Approximate values from a learned model for known or invented materials

ML-r2SCAN+rVV10 run on Mo(110) in contact with orthorhombic perovskite-structured LaGaO3(010) (remark: this method failed a lab check) finished: interfacial work of separation = 2.96 J/m²